Task: estimate the ML-r²SCAN+rVV10 result for amorphous (ZrO2)0.645(SrO)0.28(La2O3)0.075 (remark: a learned potential made the glass).
Answer: bond length (mean) 2.298 Å

Task: estimate the ML-r²SCAN+rVV10 result for amorphous Si75Mg16Y9 oxide (remark: a learned potential made the glass).
Answer: bond length (mean) 1.778 Å

Q: What does ML-r²SCAN+rVV10 give for amorphous Ge30Si18Te34S18 (at.%) (remark: a learned potential made the glass)?
A: The bond length (mean) is 2.493 Å.

Q: What does ML-r2SCAN meta-GGA give for amorphous Fe32Ta61Zr7 (remark: a learned potential made the glass)?
A: The bond length (mean) is 2.877 Å.

Q: What does ML-r²SCAN+rVV10 give for amorphous (B2O3)0.351(SiO2)0.568(ZrO2)0.081 (remark: a learned potential made the glass)?
A: The bond length (mean) is 1.535 Å.

Q: What does ML-r²SCAN+rVV10 give for amorphous Ge55As31Sb14 (at.%) (remark: a learned potential made the glass)?
A: The bond length (mean) is 2.539 Å.

Q: What does ML-r²SCAN+rVV10 give for amorphous Hf61Al26Si13 oxynitride with 26% N (remark: a learned potential made the glass)?
A: The bond length (mean) is 2.017 Å.

Task: estimate the ML-r²SCAN+rVV10 result for amorphous Ta78Si22 oxide (remark: a learned potential made the glass).
Answer: bond length (mean) 1.890 Å